Estimated by a model fitted to DFT

CdSe(10-10) (P63mc) deposited on RbSmS2(0001) (R-3m) was studied in ML-predicted r²SCAN+rVV10, where its W_sep equals 0.29 J/m^2.